Machine-learning estimates, not calculations

surrogate DFT-HSE06 gives the complex formed by Pt on a lattice site and As on a lattice site in germanium a binding energy (positive if they attract) (As_Ge(+1) + Pt_Ge(-2) → As_Ge–Pt_Ge(-1)) of 0.83 eV.